Estimated by a model fitted to DFT

Compound, Symmetry, System, Theory, Remark, Result
Si2N2O, #36, Al-on-Si substitution next to Cl in an interstitial position, ML-HSE06 hybrid DFT, -, pair binding energy (positive if bound) for EF at the VBM 0.79 eV
2H-MoS2, -, N in an interstitial position next to Na in an interstitial position, estimated HSE06 hybrid DFT, -, pair binding energy (positive if bound) for (N_i–Na_i)^{1+} from N_i^{0} + Na_i^{1+} 0.34 eV
zinc-blende InP, #216, Mo-on-In substitution next to H in an interstitial position, ML-predicted HSE06 hybrid DFT, shallow levels aren't counted, (2+/1+) charge transition level above the VBM 0.69 eV
diamond cubic Si, Fd-3m, Ag on Si's site next to interstitial Na, estimated HSE06 hybrid DFT, shallow levels aren't counted, (1+/0) charge transition level above the VBM 0.37 eV